Machine-learning estimates, not calculations

[ML-r2SCAN+rVV10] P63/mmc TiSe(10-10) on Pm-3m RbCaF3(110) (remark: this method failed a lab check: work of separation): work of separation = 0.9 J/m²
[ML-r2SCAN+rVV10] Pm-3m NdCd(111) on P-6m2 InSe(0001) (remark: this method failed a lab check: work of separation): work of separation = 1.7 J/m²
[ML-r2SCAN+rVV10] RuAl(110)/BiOCl(001) interface (remark: this method failed a lab check: a work of adhesion's change between two substrates): work of separation = 0.5 J/m²
[ML-r2SCAN+rVV10] tetragonal FePt(100) on a cubic CeO2(110) substrate (remark: this method failed a lab check: work of separation): work of separation = 2.8 J/m²
[ML-r2SCAN+rVV10] hexagonal Zr2InN(0001) on a rhombohedral ScCl3(0001) substrate (remark: this method failed a lab check: work of separation): work of separation = 0.4 J/m²
[ML-r2SCAN+rVV10] Pd(001)/MgWO4(−111) interface (remark: this method failed a lab check: a work of adhesion's change between two substrates): work of separation = 0.9 J/m²
[ML-r2SCAN+rVV10] P4/mmm MnIr(110) on I-42d CuInS2(110) (remark: this method failed a lab check: work of separation): work of separation = 2.2 J/m²
[ML-r2SCAN+rVV10] tetragonal Cu2HgSiTe4(001) on a cubic AlSb(100) substrate: work of separation = 1.6 J/m²
[ML-r2SCAN+rVV10] hexagonal HfB2(0001) on a rhombohedral Bi(0001) substrate: work of separation = 1.8 J/m²
[ML-r2SCAN+rVV10] hexagonal Re(0001) on a tetragonal Zr9S2(101) substrate: work of separation = 4 J/m²
[ML-r2SCAN+rVV10] tetragonal Sr3Ti2O7(001) on a tetragonal CuInTe2(001) substrate: work of separation = 0.4 J/m²
[ML-r2SCAN+rVV10] tetragonal GeO2(100) on an orthorhombic CaCl2(010) substrate: work of separation = 0.4 J/m²
[ML-r2SCAN+rVV10] Na(110)/Ta-terminated tungsten carbide-structured TaN(0001) interface (remark: this method has passed no lab check, and failed one on pairs that react): work of separation = 1.8 J/m²
[ML-r2SCAN+rVV10] trigonal BiPO4(10-10) on a cubic Rb2O(100) substrate: work of separation = 0.7 J/m²
[ML-r2SCAN+rVV10] rhombohedral TlBiS2(01-12) on a tetragonal Ga2AsP(100) [zincblende (110)] substrate: work of separation = 0.6 J/m²
[ML-r2SCAN+rVV10] hexagonal Cd(10-10) on a W(110) [Im-3m] substrate: work of separation = 2.9 J/m²
[ML-r2SCAN+rVV10] P63/mmc PtSn(10-10) on P63/mmc Ti3AlC2(0001): work of separation = 3.4 J/m²
[ML-r2SCAN+rVV10] trigonal GeO2(01-11) on a tetragonal CaWO4(112) substrate: work of separation = 1.2 J/m²
[ML-r2SCAN+rVV10] cubic NdTe(100) on a tetragonal CaHBr(001) substrate (remark: this method failed a lab check: work of separation): work of separation = 0.2 J/m²
[ML-r2SCAN+rVV10] Pnma PdSi(101) on P-6m2 LiPd(10-11): work of separation = 2.5 J/m²
[ML-r2SCAN+rVV10] tetragonal Zr2Ni(110) on a cubic Sc3InN(111) substrate: work of separation = 3.4 J/m²
[ML-r2SCAN+rVV10] TaN(10-10) [P-6m2] on a cubic Mg2Si(110) substrate (remark: this method failed a lab check: work of separation): work of separation = 1.5 J/m²
[ML-r2SCAN+rVV10] P63/mmc MnBi(10-10) on Pm-3m Ti3AlN(110): work of separation = 2.7 J/m²
[ML-r2SCAN+rVV10] Ni(001)/MoSi2(110) interface (remark: this method has passed no lab check, and failed one on pairs that react): work of separation = 4.6 J/m²